Machine-learning estimates, not calculations

| Crystal | Functional | Remark | Work of separation (WoS) [J/m²] |
|---|---|---|---|
| Fm-3m Pd(111) on Fm-3m K2PtCl6(100) | ML-estimated r2SCAN+rVV10 | this method failed a lab check: work of separation | 0.42 |